Machine-learning estimates, not calculations

Within surrogate r²SCAN+rVV10, MoP (101̄1) on rhombohedral MoS₂ (0001) (remark: this method failed a lab check: work of separation) is found to have a work per unit area to separate the interface into two free surfaces of 1 J/m².
HgIn (101̄4) on tetragonal ZrO₂ (001) was studied in surrogate r²SCAN+rVV10 (remark: this method failed a lab check: work of separation), where its work per unit area to separate the interface into two free surfaces equals 0.5 J/m².
TiC (100) on CaCl₂ (110) was studied in surrogate r²SCAN+rVV10 (remark: this method failed a lab check: work of separation), where its work per unit area to separate the interface into two free surfaces equals 0.3 J/m².
Within surrogate r²SCAN+rVV10, Fe₂B (001) on BiOF (001) (remark: this method failed a lab check: work of separation) is found to have a work per unit area to separate the interface into two free surfaces of 1.2 J/m².
the In (101)–HfO₂ (001) (baddeleyite type) interface was studied in surrogate r²SCAN+rVV10 (remark: this method failed a lab check: a work of adhesion's change between two substrates), where its reversible work per unit area to separate the interface into two free surfaces equals 0.7 J/m².
the Li (110)–HfO₂ (001) (tetragonal zirconia type) interface was studied in surrogate r²SCAN+rVV10 (remark: this method failed a lab check: a work of adhesion's change between two substrates), where its reversible work per unit area to separate the interface into two free surfaces equals 1.4 J/m².
Within surrogate r²SCAN+rVV10, Pd₇Se₄ (100) on Sr₃SnO (100) is found to have a work per unit area to separate the interface into two free surfaces of 2.2 J/m².
Within surrogate r²SCAN+rVV10, CoGe₂ (110) on Y₂C (0001) is found to have a work per unit area to separate the interface into two free surfaces of 3.2 J/m².
HfGe₂ (010) on Cu₂ZnGeSe₄ (001) was studied in surrogate r²SCAN+rVV10 (remark: this method failed a lab check: work of separation), where its work per unit area to separate the interface into two free surfaces equals 1.2 J/m².
WS₂ (0001) on FeSi (100) was studied in surrogate r²SCAN+rVV10, where its work per unit area to separate the interface into two free surfaces equals 0.8 J/m².
V₃B₂ (110) on FePt (101) was studied in surrogate r²SCAN+rVV10, where its work per unit area to separate the interface into two free surfaces equals 4.8 J/m².
Within surrogate r²SCAN+rVV10, Pm-3m YPt3(110) on I4/mmm Bi2O2Se(103) (remark: this method failed a lab check: work of separation) is found to have a work per unit area to separate the interface into two free surfaces of 1.9 J/m².